Estimates for ideal, clean interfaces

According to ML-predicted r2SCAN+rVV10, FeSi(100) (P213) on Tm2O2S(0001) (P-3m1) has a work of separation of 1.7 J/m². At the ML-predicted r2SCAN+rVV10 level, RbTbSe2(10-14) (R-3m) on RbNdSe2(10-14) (R-3m) shows a work of separation of 1 J/m². At the ML-predicted r2SCAN+rVV10 level, PaN(100) (Fm-3m) on PdCoO2(01-15) (R-3m) shows a work of separation of 4.1 J/m². At the ML-predicted r2SCAN+rVV10 level, P63/mmc Be(0001) on Pnma HfSi(001) shows a work of separation of 2.8 J/m².